Approximate values from a learned model for real and hypothetical materials

Formula	Space group	System	Theory	Remark	Result
cubic Lu2O3 (110)/tetragonal CuInS2 (110) interface	-	-	ML-r²SCAN+rVV10 with HSE06 band edges	-	valence-band offset (Lu2O3 minus CuInS2) -2.1 eV
potassium manganese tin chloride (K3Mn2SnCl9)	P-3m1	-	ML-r²SCAN+U+rVV10	-	effective mass of holes 1.7 m₀
Ti-Pd-Sn compound Ti6Pd5Sn	Immm	-	ML-r²SCAN	-	G-modulus 54 GPa
amorphous Si36Ni35Zn15Bi14 oxide	-	-	ML-r²SCAN+rVV10	a learned potential made the glass	formation energy -2.2 eV per atom
titanium zinc carbide (Ti6ZnC3)	Ia-3	-	ML-r²SCAN	-	ΔE_f -0.6 eV per atom
Ti3Rh5 contact on GaN (0001)	-	-	ML-r²SCAN with HSE06 band edges	this method failed a lab check	electron injection barrier 0.9 eV
BaCa5Sc4Nb4O22	P-1	neutral V_Sc, Sc-rich chemical potentials	ML-r²SCAN	-	formation energy 13.4 eV
AgC2S2O6F6	P-1	-	ML-r²SCAN+rVV10	-	electron effective mass 10 m₀
Mn-Co-Ga compound MnCo3Ga4	Im-3m	-	ML-r²SCAN	-	bulk modulus B 145 GPa
strontium calcium rhodium oxide (Sr7CaRh2O12)	R32	-	ML-r²SCAN	-	electron effective mass 8 m₀
TaWPTl	Pmm2	-	ML-r²SCAN	-	bulk modulus B 120 GPa
bilayer YSe3	-	-	ML-r²SCAN+rVV10	this method failed a lab check	ideal work of separation 0.37 J m-2